an ML model of the study of adsorption in HSE06 (starting from r2SCAN's structures) gives the (102) surface of AsLi3Se4 in I-42m an adsorption energy E_ads of S at the HSE06 level of 0.55 eV.